Surrogate-model predictions

[surrogate HSE06] zinc-blende GaSb, complex of Hf at a Ga site and a Zr atom occupying a Ga site: stabilization energy of the pair in Hf_Ga(+1) + Zr_Ga(+1) → Hf_Ga–Zr_Ga(+2) = -0.18 eV